Estimated by a model fitted to DFT

{"formula": "Fm-3m HgF2(110) on Cmce BaSiN2(010)", "xc": "surrogate r²SCAN+rVV10", "work of separation (WoS) [J/m2]": 1.28}
{"formula": "hexagonal Ta₂GaC(0001)/M'-GdTaO₄(001)", "xc": "surrogate r²SCAN+rVV10", "remark": "this method failed a lab check: work of separation", "work of separation (WoS) [J/m2]": 2.1}
{"formula": "tetragonal TaO₂(100)/rhombohedral SbI₃(0001)", "xc": "surrogate r²SCAN+rVV10", "remark": "this method failed a lab check: work of separation", "work of separation (WoS) [J/m2]": 0.23}
{"formula": "P21/c Co2Al9(101) on P63/mmc Co(10-10)", "xc": "surrogate r²SCAN+rVV10", "work of separation (WoS) [J/m2]": 3.81}